Estimates only: a machine-learned model predicted what each named method would give, and no value below is a calculation or measurement. Some random noise has been added.

ML-predicted r2SCAN+rVV10 | TiAl(101)/Hf-ended SrHfO3(101) (orthorhombic perovskite type) with 6.8e14 atoms/cm² of zirconium between film and substrate (remark: this method failed a lab check: a work of adhesion's change between two substrates) | work of separation (relaxed separated slabs minus the joined interface, per unit area, with the impurity on its preferred side) | about 2.06 J/m^2
Modelling a layer of Ag(111) on a substrate of SnO2(100) (rutile type) with chlorine at a dose of 6.6e14 cm^-2 sandwiched between them (remark: not checked against measurements) with ML-predicted r2SCAN, one finds that the work of separation after relaxation is about 0.0 J/m^2.
Estimated relaxed separation energy per unit area for Ni(111)/MgGa2O4(001) (spinel type) with aluminum at 9.4 atoms per nm² between film and substrate (remark: this method failed a lab check: a work of adhesion's change between two substrates) (ML-predicted r2SCAN+rVV10): about 2.12 J/m^2.
Modelling Cr(110) on LiTaO3(10-10) (lithium niobate type) with 9.9e14 sulfur atoms per square centimetre trapped beneath the film (remark: not checked against measurements) with ML-predicted r2SCAN, one finds that the relaxed interfacial work of separation is 0.1 J/m^2.
Next is an overlayer of Pd(001) on MoO2(100) (tugarinovite type) with fluorine impurities at 7.9e14 cm⁻² at the buried interface (remark: not checked against measurements), where ML-predicted r2SCAN puts the work of adhesion (energy per area to part the interface into relaxed surfaces, leaving the impurity where the energy is lower) at 0.47 J/m^2.
ML-predicted r2SCAN relaxed work of separation (cost per unit area of detaching the film, with the impurity on the more favourable face) for Ta(110) bonded to GaN(10-10) (wurtzite type) with 6.8 atoms of oxygen per square nanometre in between (remark: not checked against measurements): 1.41 J/m^2.
The value we adopt for the ML-predicted r2SCAN relaxed film-substrate work of separation of an overlayer of Cu(111) on Pd2Si(10-11) (Fe2P type) with an amount of carbon equivalent to 1/2 ML at the buried interface (remark: not checked against measurements) is 1.24 J/m^2.
